Estimated by a model fitted to DFT

At the ML-estimated r²SCAN+rVV10 level, rhombohedral Pd20Te7(01-12)/rhombohedral NaYS2(10-14) (remark: this method failed a lab check: work of separation) shows a work of interfacial separation of 1.04 J m-2.
According to ML-estimated r²SCAN+rVV10, trigonal Ni2In3(01-11)/orthorhombic BaAu2P4(001) (remark: this method failed a lab check: work of separation) has a work of interfacial separation of 1.62 J m-2.
At the ML-estimated r²SCAN+rVV10 level, orthorhombic VB(010)/hexagonal YB2(10-11) shows a work of interfacial separation of 3.92 J m-2.
According to ML-estimated r²SCAN+rVV10, tetragonal MoSi2(101)/cubic BeSe(110) (remark: this method failed a lab check: work of separation) has a work of interfacial separation of 0.83 J m-2.